Every entry in this file is a machine-learned estimate of what the listed functional would return, not a calculated or measured result. Some random noise has been added.

When Ge with interstitial Zn sitting right next to substitutional Fe is treated with ML-predicted HSE06, the binding energy (energy released when two neutral defects form a neutral pair) is about 2.0 eV.
This section concerns the Se-on-Si substitution paired with Cu on the Ge sublattice at nearest-neighbour distance in SiGe (remark: all defects neutral), whose pair binding energy in ML-predicted HSE06 is 2.2 eV.
ML-predicted r2SCAN bulk-to-interface transfer energy (dopant energy at the best interface site minus that in the semiconductor) for interstitial F at the interface of CuS2 (relaxed from COD 9000742) on Si(001) (remark: an idealized interface): about -1.1 eV.
Result for the Zn_i defect at the interface of PtIn2 on Si(001) (remark: an idealized interface), ML-predicted r2SCAN level, solute segregation energy (energy with the dopant at its preferred interface site less that with it in the semiconductor): -1.6 eV.
The predicted neutral-pair binding energy (positive when the pair is more stable than its separate neutral parts) for the nearest-neighbour configuration of Sc substituting for Ge and Zn at an interstitial site in SiGe (F-43m), using ML-predicted HSE06, is 3.67 eV.
For a system consisting of a defect pair in Ge with an interstitial Nb atom next to the Cr-on-Ge substitution (remark: all defects neutral), the ML-predicted HSE06 binding energy is 2.4 eV.
Based on ML-predicted HSE06, the binding energy (energy released when two neutral defects form a neutral pair) for the nearest-neighbour configuration of one Cu atom in place of a host Ge atom and one Cd atom in place of a host Ge atom in Ge is estimated at about 0.9 eV.
ML-predicted HSE06 puts the association energy (energy released on pairing, with all species neutral) for a defect pair in ZnO (P63mc) with interstitial Fe next to a single Cr interstitial at 2.1 eV.
Density functional theory with ML-predicted HSE06 puts the pair binding energy (neutral charge states, negative if unbound) for the first-neighbour pair formed by a single Al interstitial and an extra Au atom between lattice sites in MgO at 6.1 eV.
With ML-predicted r2SCAN, the segregation energy per dopant atom for an extra N atom between lattice sites where amorphous Sc0.6La0.4O1.5 meets Si(001) (remark: an idealized interface; a learned potential made the glass) is -0.70 eV.
System: the nearest-neighbour configuration of the Y_Si substitutional defect and the N-on-Si substitution in SiGe, ordered as zinc blende (the real alloy is random); functional: ML-predicted HSE06; binding energy (energy released when two neutral defects form a neutral pair): about 1.8 eV.
Density functional theory with ML-predicted HSE06 puts the pairwise binding energy for substitutional Sc on the Si site next to one Ru atom in place of a host Ge atom in SiGe (F-43m) (remark: all defects neutral) at about 1.4 eV.
Here the capture energy (drop in energy on adding one neutral interstitial to the neutral cluster) for Ge (Fd-3m) containing interstitial H attached to the B2V complex is given by ML-predicted HSE06 as about 3.3 eV.
